Properties predicted by machine learning for real and hypothetical materials (not calculations):

Formula & Method & Electron barrier [eV] \\
\hline
CuAu (101) coating on MoO$_{3}$ (100) (molybdite structure) & ML-r²SCAN+rVV10 with HSE06 band edges & 0.4 \\
La (001) coating on NaF (001) (rock salt structure) & ML-r²SCAN+rVV10 with HSE06 band edges & 1.7 \\
CuPd(110) on LaOCl(001) (matlockite structure) & ML-r²SCAN+rVV10 with HSE06 band edges & 2.0 \\
Cr (110) coating on GeO$_{2}$ (110) (rutile structure) & ML-r²SCAN+rVV10 with HSE06 band edges & 0.7 \\
NiAl (110) coating on Pb-terminated PbTiO$_{3}$ (100) (tetragonal perovskite structure) & ML-r²SCAN+rVV10 with HSE06 band edges & 1.0 \\
Os (0001) coating on Y$_{2}$Si$_{2}$O$_{7}$ (111) (thortveitite structure) & ML-r²SCAN+rVV10 with HSE06 band edges & 2.7 \\
CuAu (101) coating on BaWO$_{4}$ (001) (scheelite structure) & ML-r²SCAN+rVV10 with HSE06 band edges & 2.4 \\
Au (001) coating on LiGaO$_{2}$ (010) (β-NaFeO2 structure) & ML-r²SCAN+rVV10 with HSE06 band edges & 2.2 \\